Machine-learning estimates, not calculations

ML-predicted HSE06 predicts that the 1NN complex of the Ca-on-Zr substitution with Sn substituting for Zr in m-ZrO2 has a binding energy of the pair in charge state -4 of -0.51 eV.

ML-predicted HSE06 predicts that Zn on Si's site next to interstitial Cl in silicon has a fixed-charge binding energy for Zn_Si(0) + Cl_i(+1) → Zn_Si–Cl_i(+1) of 1.24 eV.

ML-HSE06 predicts that a single F atom replacing Te and one Br atom in place of a host Te atom on neighbouring sites in zinc-blende ZnTe has a pair binding energy (Br_Te(+1) + F_Te(-1) → Br_Te–F_Te(0)) of 0.72 eV.

ML-predicted HSE06 predicts that the N_O-F_i complex in rock-salt MgO has a binding energy evaluated at the valence band's top of 2.29 eV.

ML-estimated HSE06 predicts that a single Sr atom replacing B directly beside a vacant As site in zinc-blende BAs (remark: shallow levels aren't counted) has a E(0/-1) − E_VBM of 1.21 eV.

ML-predicted HSE06 gives the 1NN complex of a vacant Si site with interstitial Cr in zinc-blende SiGe (F-43m) (an ordered alloy) a binding energy associated with v_Si(-1) + Cr_i(+1) → v_Si–Cr_i(0) of 2.04 eV.

ML-HSE06 predicts that an interstitial Zr atom next to H at an interstitial site in Hf0.5Zr0.5O2 in hafnia's polar orthorhombic form, with Hf and Zr in alternate (001) planes has a binding energy of the pair in charge state -1 of 0.71 eV.

surrogate r2SCAN predicts that vacancy-mediated sulfur diffusion in Cu (Fm-3m) (fcc, on Cu's site, paired with a vacancy of Cu) has an energy barrier for diffusion (excluding formation) of 0.75 eV.

surrogate r2SCAN predicts that W substituting Al and migrating via a Al vacancy in the 0 charge state in zinc-blende AlAs has a migration barrier of 2.15 eV.

ML-HSE06 predicts that an extra C atom between lattice sites next to a single Ti atom replacing Hf in hafnon, HfSiO4 (remark: shallow levels aren't counted) has a transition level above valence band (+4/+3) of 2.18 eV.

ML-estimated HSE06 gives the V_O-K_i pair in β-Ga2O3 (remark: shallow levels aren't counted) a ε(+3/+1) above the valence band maximum of 2.4 eV.

ML-predicted HSE06 predicts that the Zr_Zn-Co_i complex in zinc-blende ZnSe has an association energy for Zr_Zn(0) + Co_i(+1) → Zr_Zn–Co_i(+1) of 0.4 eV.